Ni2B2PdRh (Fdd2) | ML-r2SCAN | plasma energy ħω_p (r2SCAN): 3.42 eV
Zr₅NbBiMoO₄ (Pm) | ML-r2SCAN | plasma energy ħω_p (r2SCAN): 2.67 eV
Sr3Sn2GaO9 (P-3m1) | ML-r2SCAN+U | ωp: 1.45 eV
Cu₂PdSiS₄ (C2/c) | ML-r2SCAN | ωp: 1.31 eV
ScRh₃P (I4mm) | ML-r2SCAN | ωp: 3.59 eV
FeCoNiZn (F-43m) | ML-r2SCAN | ωp: 6.51 eV
Fe₂RuZnN (P1) | ML-r2SCAN | ωp: 2.22 eV
Fe₂SnP (P6₃/mmc) | ML-r2SCAN | ωp: 2.93 eV
Y₂Mg₅Cu₁₀Rh₅ (P1) | ML-r2SCAN | ωp: 3.31 eV
Sr₃CaHf₄As₈ (P-6m2) | ML-r2SCAN | ωp: 1.83 eV
Zr₃Ni₂Ga (Fd-3m) | ML-r2SCAN | ωp: 1.92 eV
Sr2Zn4GaSi3 (P-4m2) | ML-r2SCAN | ωp: 4.42 eV
RuSb₇ (Pm) | ML-r2SCAN+rVV10 | ωp: 2.29 eV
Sr₂Ga₃Zn₄Ge (P-4m2) | ML-r2SCAN | ωp: 5.33 eV
Fe₅Cu₆Zn (Immm) | ML-r2SCAN | ωp: 5.68 eV
C₁₆H₈Cl₆IS₁₂ (P-1) | ML-r2SCAN+rVV10 | ωp: 0.68 eV
AmTeS (P2₁/c) | ML-r2SCAN | ωp: 2.44 eV
Ba₄Ti₄O₁₁ (Amm2) | ML-r2SCAN+U | ωp: 1.35 eV
NiRhSb₆ (C2/m) | ML-r2SCAN | ωp: 2.46 eV
CeTi₁₂PdC₄N₄ (R3) | ML-r2SCAN | ωp: 1.97 eV
Zr₅PdBi₃ (P6₃/mcm) | ML-r2SCAN | ωp: 2.79 eV
Ti2ReIn (Fm-3m) | ML-r2SCAN | ωp: 2.53 eV
ordered Hf₀.₂₅Ti₀.₇₅In (Pmma) | ML-r2SCAN | ωp: 2.56 eV
SrMg₂Sn (P4/nmm) | ML-r2SCAN | ωp: 2.71 eV
SiAlPt (P3m1) | ML-r2SCAN | ωp: 6.54 eV
YAlAg₂Sn₄Ir₃ (Fm-3m) | ML-r2SCAN | ωp: 4.03 eV
Fe₃Ni₂ (R-3m) | ML-r2SCAN | ωp: 6.79 eV
LaRhIn2 (Cmcm) | ML-r2SCAN | ωp: 3.75 eV
YPd₅Au₆ (Cmmm) | ML-r2SCAN | ωp: 4.63 eV
Mg4Co3NiBi8Pd4 (Cm) | ML-r2SCAN | ωp: 2.79 eV
LaPdCuIn (R3m) | ML-r2SCAN, from the Fermi surface | mean plasma energy ħω_p: 4.73 eV
Ta₂Si₂NiPtPb₂ (P-3m1) | ML-r2SCAN | ωp: 3.10 eV